crystal, symmetry, case, functional, remark, result
LiAlMo3O8, P3m1, "Mo on Al's site, in the growth that favours it most", ML-r2SCAN with HSE06 band edges, further charges may be stable, defect formation energy E^f for a mid-gap Fermi level 0.20 eV
Mg2Cr3TiS8, R-3m, "point defect V_Cr, under the most favorable growth conditions for the defect", ML-r2SCAN+rVV10 with HSE06 band edges, further charges may be stable, defect formation energy E^f for a mid-gap Fermi level 2.13 eV
LaRhO3 (lanthanum rhodate), Pnma, "point defect Ni_La, under the most favorable growth conditions for the defect", ML-r2SCAN with HSE06 band edges, further charges may be stable, defect formation energy E^f for a mid-gap Fermi level 1.62 eV
K2PbSnIBrCl4, P-1, S on Cl's site, "an ML model of the study of a defect (r2SCAN+rVV10, against HSE06's band edges, with one trapped carrier's self-interaction removed)", further charges may be stable, "E_form (mid-gap Fermi level, growth conditions favoring the defect) 0.09 eV"